Machine-learning estimates for known or invented materials.

| formula | space group | functional | remark | result |
|---|---|---|---|---|
| non-crystalline As₇S₃₅Se₅₈ | - | ML-r²SCAN+rVV10 | a learned potential made the glass | mass density 3.48 g/cc |
| amorphous Si49Se51 | - | an ML model of a learned potential | - | mass density 3.20 g/cc |
| crystalline Au₃Ti/a-HfO₂ | - | ML-DFT-r2SCAN | a learned potential made the glass | unrelaxed W_sep 2.35 J/m2 |
| Au₆Pd₅Ca | #65 | ML-DFT-r2SCAN | - | B_0 144 GPa |